## Zn2C (space group P-3m1)
ML-DFT (r2SCAN) results
volume: 13.5 Å³ per atom

## LiO₆OsSm₂ (space group P2₁/c)
ML-DFT (r2SCAN) results
hole density of states mass: 6.1 m_e